A fitted model's guesses for materials that may not exist

Sc3MgCo2 (R-3m) was studied in ML-r2SCAN meta-GGA, where its rigidity modulus equals 32.7 GPa.
Within ML-r2SCAN+rVV10 with HSE06 band edges, Fm-3m Cu(110) on Ia-3 Dy2O3(110) (remark: this method failed a lab check; 4f levels left out) is found to have an electron barrier height of 1.82 eV.
Pd2Zn2In (P1) was studied in ML-r2SCAN meta-GGA, where its estimated VBM–CBM gap equals 0.00 eV.
SmScFeTe4 (C222) was studied in ML-r2SCAN+rVV10, where its formation energy per atom equals -1.09 eV per atom.
Within ML-HSE06 hybrid DFT, LiMg2(VO4)2 (I4cm) is found to have an estimated VBM–CBM gap of 2.60 eV.
Sr2Mn3CuAs4 (P-4m2) was studied in ML-r2SCAN meta-GGA, where its rigidity modulus equals 35.0 GPa.
Within ML-r2SCAN with HSE06 band edges, the RuO2/Si(100) interface, with segregated Hf (remark: this method failed a lab check) is found to have an electron barrier height of 0.44 eV.
NaMgTiCl6 (C2/c) was studied in ML-r2SCAN+U+rVV10, where its electron band mass equals 15.3 m_e.
amorphous Mo52Hf23Al15Si10 oxide was studied in ML-r2SCAN with HSE06's shift (remark: a learned potential made the glass; this method failed a lab check), where its estimated Tauc bandgap Eg equals 4.12 eV.
Within ML-r2SCAN with HSE06 band edges, a potassium substitutional on barium (K_{Ba}) in BaCa2MgSi2O8 (P-3m1) (remark: further charges may be stable) is found to have a (-1/0) thermodynamic transition level above the valence band edge of 1.33 eV.
K4NaAuI8 (Pnma) was studied in ML-r2SCAN+rVV10, where its electron band mass equals 1.41 m_e.
amorphous Se-Ga-Ge-Sb (9 at.% Ga, 7 at.% Ge and 7 at.% Sb, balance Se) was studied in ML-HSE06 hybrid DFT (remark: a learned potential made the glass), where its estimated band gap excluding tail states equals 1.89 eV.
Within ML-r2SCAN, quasi-harmonic to first order, Tb2V2C3 (C2/m) is found to have a r2SCAN-calculated average linear thermal expansivity at T = 300 K of 6.4 ppm/K.
A single tin impurity atom in Ru (P63/mmc) was studied in ML-r2SCAN meta-GGA, where its solution enthalpy referenced to the pure solute element equals 0.83 eV.
Within ML-r2SCAN+rVV10, the Mn2Au(001)/LaSn3(100) interface (remark: this method failed a lab check) is found to have a work of separation W_sep of 2.42 J/m^2.
LiCa3RuO6 (R-3c) was studied in ML-r2SCAN meta-GGA (remark: without LO-TO splitting), where its highest optical phonon frequency at Γ equals 719 cm-1.
In0.25Al0.75As0.5625P0.4375/Si0.8125Ge0.1875 on In0.25Ga0.75As(110) was studied in ML-HSE06 + SOC (remark: this method failed a lab check), where its valence band offset of In0.25Al0.75As0.5625P0.4375 with respect to Si0.8125Ge0.1875 equals -0.63 eV.
In3Al8BP12 (P1) was studied in ML-r2SCAN meta-GGA, where its optical dielectric constant calculated with r2SCAN equals 8.2.
Co2Ni5Pt (Immm) was studied in ML-r2SCAN meta-GGA, where its unscreened plasma frequency equals 5.90 eV.
the Ti2Pd/N-terminated diamond(100) interface was studied in ML-r2SCAN meta-GGA, where its interfacial energy γ equals 1.16 J/m^2.
Within an ML model of a learned potential, amorphous Si62Al38 oxynitride with 12% N is found to have a ρ_mass of 2.53 g/cm^3.
Within ML-GGA-PBEsol, UZn3Co6Si18IrPd6 (P3m1) is found to have a bulk modulus of 169 GPa.
Within ML-r2SCAN meta-GGA, Cs4Ta7Se14 (P-6) is found to have an estimated VBM–CBM gap of 0.00 eV.
Within ML-r2SCAN meta-GGA, amorphous Fe-Si-Zr (17 at.% Si and 10 at.% Zr, balance Fe) (remark: a learned potential made the glass) is found to have a mass density ρm of 7.00 g/cm^3.